Surrogate-model predictions

| Formula | Case | Method | Remark | Transition level ε(+2/0) measured down from the CBM [eV] |
|---|---|---|---|---|
| baddeleyite (zirconium dioxide) | potassium interstitial next to a hydrogen interstitial | estimated HSE06 | shallow levels aren't counted | 1.47 |